| Formula | Space group | Case | Method | Remark | Result |
|---|---|---|---|---|---|
| amorphous W76Sc21Ti3 oxide | - | - | ML-r²SCAN+rVV10 | a learned potential made the glass | formation energy -2.52 eV/atom |
| Pt2VTa4 | P4/nmm | - | ML-r²SCAN | - | bulk modulus 233 GPa |
| amorphous Fe72Nb16P12 oxide | - | - | ML-r²SCAN+rVV10 | a learned potential made the glass | Young's modulus 81 GPa |
| ZrFeIrAl | F-43m | - | ML-HSE06 | - | predicted band gap 1.13 eV |
| Ir3Zn8 | C2/m | - | ML-r²SCAN | - | shear modulus 62 GPa |
| VSi2Pt12W3S4 | P2_1/m | - | ML-r²SCAN | - | plasma frequency 2.20 eV |
| (112)-oriented GdBaSe2F surface | Imma | - | ML-r²SCAN | - | surface energy 0.52 J/m2 |
| tetragonal Ti5Si4(001) on top of cubic LaAlO3(110) | - | - | ML-r²SCAN+rVV10 with HSE06 band edges | this method failed a lab check | electron barrier 0.73 eV |
| Sc4CS | P2/m | neutral Sc vacancy (V_{Sc}), μ_Sc at the Sc-rich limit | ML-r²SCAN | - | defect formation energy 2.71 eV |
| AuSeO3F | P2_1/m | - | ML-r²SCAN | - | electronic permittivity 4.09 |
| VMnSbO6 | Pbcn | - | ML-HSE06 | - | electronic permittivity 4.87 |
| RbMg3Au2 | P4mm | - | ML-PBEsol | - | phonon-limited resistivity at 300 K 16.3 μΩ cm |
| (100)-oriented AuScGe surface | Pnma | - | ML-r²SCAN | - | surface energy 1.42 J/m2 |
| thallium lead trichloride | Pnma | - | ML-r²SCAN+rVV10 | - | hole mass 1.05 m_e |
| VCrO3 | Pnma | 300 K | ML-r²SCAN+U | - | isotopically pure lattice thermal conductivity 17.9 W/(m K) |
| Ra6Sr3MoW2O18 | I-4 | O vacancy | ML-HSE06 | further charges may be stable | transition level above valence band (+1/0) 3.63 eV |